Calculated results with some random noise added

We ran approximate HSE06 on a nearest-neighbor pair of a C_i interstitial and substitutional germanium on the silicon sublattice in diamond cubic Si and found that its transition level for 0/-1 relative to the VBM is 0.57 eV. When N substituting for O paired with substitutional Zn on the Ga sublattice in β-Ga2O3 (space group C2/m) is calculated with approximate HSE06 (remark: N_O–Zn_Ga(+1) is lower with its parts further apart; N_O–Zn_Ga(+1) has rearranged away from the named sites; the host may rearrange around N_O–Zn_Ga(+1)), the binding energy (positive if they attract) (N_O(+2) + Zn_Ga(-1) → N_O–Zn_Ga(+1)) is 1.35 eV. We ran approximate HSE06 on the P_Si-V_O complex in zircon, ZrSiO4 and found that its +1/0 level below the conduction band minimum is 1.07 eV. When yttrium in place of one hafnium atom beside silicon on the hafnium site in monoclinic HfO2 is calculated with approximate HSE06 (remark: the host may rearrange around Y_Hf(+1)), the fixed-charge binding energy for Si_Hf(+1) + Y_Hf(+1) → Si_Hf–Y_Hf(+2) is 1 eV.